Surrogate-model predictions

Q: What does ML-HSE give for a defect pair of F in an interstitial position and a F dopant on an O site in ordered Hf0.5Zr0.5O2 in Pc, No. 7 (atomically ordered alloy)?
A: The Eb (energy cost of separating the pair) for F_{O}[+] + F_{i}[0] ⇌ (F_{O}–F_{i})[+] is 0.16 eV.

Q: What does ML-HSE give for a defect pair of Ni in an interstitial position and a Hf dopant on a Zr site in monoclinic ZrO2 in P2_1/c, No. 14 (remark: shallow levels aren't counted)?
A: The E_CBM - E(3+/2+) is 4.36 eV.

Q: What does ML-predicted HSE give for a defect pair of Li in an interstitial position and Cr in an interstitial position in c-Si?
A: The Eb (energy cost of separating the pair) for EF = Ev + Eg/2 is -0.17 eV.

Task: estimate the ML-HSE result for a defect pair of K in an interstitial position and a P dopant on a Si site in zinc-blende Si0.5Ge0.5 (atomically ordered alloy).
Answer: Eb (energy cost of separating the pair) for EF = Ev + Eg/2 -0.34 eV

Task: estimate the ML-predicted HSE result for a defect pair of a Ge dopant on an In site and a C dopant on an As site in CuAu-type In0.5Ga0.5As (atomically ordered alloy).
Answer: Eb (energy cost of separating the pair) for neutral pair from neutral constituents 0.89 eV

Task: estimate the surrogate HSE result for a defect pair of Ni in an interstitial position and a substitutional S atom in diamond-cubic Ge (remark: shallow levels aren't counted).
Answer: E(2+/+) - E_VBM 0.13 eV

Q: What does ML-predicted HSE give for a defect pair of an In dopant on a C site and an As dopant on a Si site in 4H-SiC?
A: The Eb (energy cost of separating the pair) for neutral pair from neutral constituents is 2.61 eV.

Q: What does surrogate HSE give for a defect pair of interstitial N and a Mn dopant on an Al site in wurtzite AlN in P6_3mc, No. 186 (remark: shallow levels aren't counted)?
A: The E(−/2−) - E_VBM is 3.85 eV.